Estimates from a network trained on simulations for real and hypothetical materials (not simulated directly).

Calculations on Sn$_2$Pt$_9$Ge (P4/mmm) with ML-r2SCAN yield a product of electrical resistivity ρ and carrier mean free path λ of 36.6 ×10⁻¹⁶ Ω m². Calculations on Al$_4$CrMo (F222) with ML-r2SCAN yield a product of electrical resistivity ρ and carrier mean free path λ of 36.5 ×10⁻¹⁶ Ω m². Calculations on SnNi$_8$ZnSc$_4$Mg$_2$ (P$\bar{3}$1m) with ML-r2SCAN yield a product of electrical resistivity ρ and carrier mean free path λ of 12.4 ×10⁻¹⁶ Ω m². With ML-r2SCAN, we obtain for Sc13Zn3Ga20Rh2 (Cm) a product of electrical resistivity ρ and carrier mean free path λ of 29.9 ×10⁻¹⁶ Ω m². Calculations on V$_2$BaSb$_2$ (Pmm2) with ML-r2SCAN yield a product of electrical resistivity ρ and carrier mean free path λ of 53.1 ×10⁻¹⁶ Ω m². Calculations on Sc6GeC2Se3 (C2/m) with ML-r2SCAN yield a product of electrical resistivity ρ and carrier mean free path λ of 68 ×10⁻¹⁶ Ω m². With ML-r2SCAN, we obtain for Mg$_5$La$_6$P (Cmmm) a product of electrical resistivity ρ and carrier mean free path λ of 32.0 ×10⁻¹⁶ Ω m². With ML-r2SCAN, we obtain for MnZnHf (P$\bar{6}$m2) a product of electrical resistivity ρ and carrier mean free path λ of 17.5 ×10⁻¹⁶ Ω m². Calculations on In$_4$ZnCo$_5$ (P4/mmm) with ML-r2SCAN yield a product of electrical resistivity ρ and carrier mean free path λ of 24.9 ×10⁻¹⁶ Ω m². Calculations on Mg$_2$Rh$_3$V (Cmmm) with ML-r2SCAN yield a product of electrical resistivity ρ and carrier mean free path λ of 30.9 ×10⁻¹⁶ Ω m². With ML-r2SCAN, we obtain for HfNi3 (R-3m) a product of electrical resistivity ρ and carrier mean free path λ of 37.8 ×10⁻¹⁶ Ω m². Calculations on V$_2$Nb$_2$Mn$_2$As$_3$C$_3$ (R3m) with ML-r2SCAN yield a product of electrical resistivity ρ and carrier mean free path λ of 26.9 ×10⁻¹⁶ Ω m². With ML-r2SCAN, we obtain for HfTaNi4 (Imma) a product of electrical resistivity ρ and carrier mean free path λ of 15.3 ×10⁻¹⁶ Ω m². Calculations on MoTaHf (I4/mmm) with ML-r2SCAN yield a product of electrical resistivity ρ and carrier mean free path λ of 8.2 ×10⁻¹⁶ Ω m². Calculations on Ag$_8$CrZnV$_4$Mg$_8$ (Cmm2) with ML-r2SCAN yield a product of electrical resistivity ρ and carrier mean free path λ of 24.1 ×10⁻¹⁶ Ω m². Calculations on Sc4GaAuCa2 (R-3m) with ML-r2SCAN yield a product of electrical resistivity ρ and carrier mean free path λ of 28.1 ×10⁻¹⁶ Ω m².